In place of calculations or measurements, all entries below give a machine-learned model's estimate of what the named method would yield. Some random noise has been added.

We consider the Pd(111)-on-ZrO<sub>2</sub>(-111) (baddeleyite type) interface carrying 2.3e14 atoms/cm² of Cl (remark: this method failed a lab check: a work of adhesion's change between two substrates), for which the ML-estimated r²SCAN+rVV10 separation energy per unit area (after relaxation, impurity kept on the side that minimizes the energy) is 0.5 J m-2.
The ML-estimated r²SCAN+rVV10 number for the relaxed work of separation (impurity left on the energetically preferred surface) of the Sc(0001)/sinoite-structured Si<sub>2</sub>N<sub>2</sub>O(110) junction incorporating 1.40 ML of H (remark: this method failed its lab check) is 2.24 J m-2.
Within the ML-estimated r²SCAN+rVV10 approximation, the work of separation for the interface between In(101) and Nb-terminated 211 MAX-structured Nb<sub>2</sub>AlC(0001) containing 6.7 atoms/nm² of H (remark: this method has passed no lab check, and failed one on pairs that react) takes the value 1.84 J m-2.
The work of adhesion (energy per area to part the interface into relaxed surfaces, leaving the impurity where the energy is lower) that ML-estimated r²SCAN+rVV10 assigns to the In(101)/Al<sub>2</sub>O<sub>3</sub>(0001) (corundum type) junction incorporating N at 7.7 atoms per nm² (remark: this method failed a lab check: a work of adhesion's change between two substrates) is about 1.8 J m-2.
